Estimates, from a fitted model

One useful number: Sn₀.₂TeO₀.₈ has an ML-estimated fundamental band gap of 2.72 electron volts.